At the ML-r2SCAN meta-GGA level, Sr3Sn2Te2WO14 (space group P2_1/m) (temperature: 300) shows an isotopically pure average lattice thermal conductivity at 300 K (r2SCAN, BTE) of 2.2 W/m-K.
According to ML-r2SCAN meta-GGA, CH3NdO7S (space group P41) (at 300 K) has a lattice thermal conductivity κ_pure of isotopically pure material of 1.3 W/m-K.
At the ML-r2SCAN meta-GGA level, Lu2ScB3O9 (space group P6_3cm) (temperature: 300) shows an isotopically pure average lattice thermal conductivity at 300 K (r2SCAN, BTE) of 6 W/m-K.
According to ML-r2SCAN+rVV10, lithium silver sulfide (LiAgS3) (space group C2/c) has an isotopically pure average lattice thermal conductivity at 300 K (r2SCAN, BTE) of 0.9 W/m-K.
At the ML-r2SCAN meta-GGA level, BaMg3Al2Sb2O12 (space group R3) (at 300 K) shows a lattice thermal conductivity κ_pure of isotopically pure material of 8 W/m-K.
According to ML-r2SCAN meta-GGA, scandium niobium oxide (ScNb3O6) (space group P6_3/mcm) (temperature: 300) has an isotopically pure average lattice thermal conductivity at 300 K (r2SCAN, BTE) of 31 W/m-K.
At the ML-r2SCAN meta-GGA level, NaGaW2O8 (space group C2/c) (at 300 K) shows a lattice thermal conductivity κ_pure of isotopically pure material of 2.6 W/m-K.
According to ML-r2SCAN meta-GGA, Ca5In2Sb2P4 (space group Pbam) (temperature: 300) has an isotopically pure average lattice thermal conductivity at 300 K (r2SCAN, BTE) of 2.0 W/m-K.
At the ML-r2SCAN+rVV10 level, calcium strontium gold arsenide (CaSrAuAs) (space group F-43m) (at 300 K) shows a lattice thermal conductivity κ_pure of isotopically pure material of 1.1 W/m-K.
At the ML-r2SCAN meta-GGA level, CaGd2BeO5 (space group P43) shows an isotopically pure average lattice thermal conductivity at 300 K (r2SCAN, BTE) of 2.6 W/m-K.
According to ML-r2SCAN meta-GGA, LiSc2AgSeS3 (space group C2/c) (temperature: 300) has an isotopically pure average lattice thermal conductivity at 300 K (r2SCAN, BTE) of 1.4 W/m-K.
According to ML-r2SCAN meta-GGA, calcium silicon nitride (space group I-42d) (temperature: 300) has an isotopically pure average lattice thermal conductivity at 300 K (r2SCAN, BTE) of 9 W/m-K.
According to ML-r2SCAN meta-GGA, B2O3NH3 (space group P1) (at 300 K) has a lattice thermal conductivity κ_pure of isotopically pure material of 12 W/m-K.
According to ML-r2SCAN meta-GGA, rubidium dimolybdate (space group Cmce) has an isotopically pure average lattice thermal conductivity at 300 K (r2SCAN, BTE) of 0.8 W/m-K.
According to ML-r2SCAN meta-GGA, ZnSbP (space group P4_12_12) (at 300 K) has a lattice thermal conductivity κ_pure of isotopically pure material of 6 W/m-K.
According to ML-r2SCAN meta-GGA, nitrosonium tetrafluoroborate (space group Pnma) (at 300 K) has a lattice thermal conductivity κ_pure of isotopically pure material of 1.5 W/m-K.
According to ML-r2SCAN+rVV10, ordered Hg0.5Cd0.5S (space group Pna2_1) (at 300 K) has a lattice thermal conductivity κ_pure of isotopically pure material of 0.6 W/m-K.
At the ML-r2SCAN meta-GGA level, Ba6Po3S8O4 (space group Immm) shows an isotopically pure average lattice thermal conductivity at 300 K (r2SCAN, BTE) of 1.2 W/m-K.
At the ML-r2SCAN meta-GGA level, Sc3CrO6 (space group R-3) (at 300 K) shows a lattice thermal conductivity κ_pure of isotopically pure material of 18 W/m-K.
According to ML-r2SCAN meta-GGA, olivine-type sodium tetrachlorozincate (at 300 K) has a lattice thermal conductivity κ_pure of isotopically pure material of 1.0 W/m-K.
At the ML-r2SCAN meta-GGA level, calcium manganese nitride (Ca6MnN5) (space group P6_3/mcm) (at 300 K) shows a lattice thermal conductivity κ_pure of isotopically pure material of 5 W/m-K.
At the ML-r2SCAN+rVV10 level, Zn2B6Ge2AsP9 (space group C2) shows an isotopically pure average lattice thermal conductivity at 300 K (r2SCAN, BTE) of 57 W/m-K.
According to ML-r2SCAN meta-GGA, magnesium scandium niobium oxide (Mg2ScNbO6) (space group R3) (temperature: 300) has an isotopically pure average lattice thermal conductivity at 300 K (r2SCAN, BTE) of 8 W/m-K.
According to ML-r2SCAN+U, Se4O4 (space group I4) (at 300 K) has a lattice thermal conductivity κ_pure of isotopically pure material of 1.3 W/m-K.
According to ML-r2SCAN meta-GGA, LiYMgWN4 (space group P1) (at 300 K) has a lattice thermal conductivity κ_pure of isotopically pure material of 8 W/m-K.
At the ML-r2SCAN meta-GGA level, BaZn2SnGeO7 (space group P-1) (at 300 K) shows a lattice thermal conductivity κ_pure of isotopically pure material of 3 W/m-K.
At the ML-r2SCAN meta-GGA level, rubidium aluminate (space group Pbca) (temperature: 300) shows an isotopically pure average lattice thermal conductivity at 300 K (r2SCAN, BTE) of 1.6 W/m-K.
According to ML-r2SCAN meta-GGA, NH4B3O5 (space group C2/c) has an isotopically pure average lattice thermal conductivity at 300 K (r2SCAN, BTE) of 7 W/m-K.
According to ML-r2SCAN+U, barium iron lutetium oxide (Ba2FeLuO5) (space group P2_1/m) (at 300 K) has a lattice thermal conductivity κ_pure of isotopically pure material of 2.1 W/m-K.
At the ML-r2SCAN+rVV10 level, BeAl2SiN4 (space group Pmn21) (temperature: 300) shows an isotopically pure average lattice thermal conductivity at 300 K (r2SCAN, BTE) of 110 W/m-K.
At the ML-r2SCAN meta-GGA level, potassium yttrium sulfide (KYS2) (space group R-3m) (at 300 K) shows a lattice thermal conductivity κ_pure of isotopically pure material of 5 W/m-K.
At the ML-r2SCAN meta-GGA level, gadolinium gallium molybdenum oxide (Gd6Ga3Mo3O22) (space group I-42m) (at 300 K) shows a lattice thermal conductivity κ_pure of isotopically pure material of 3.0 W/m-K.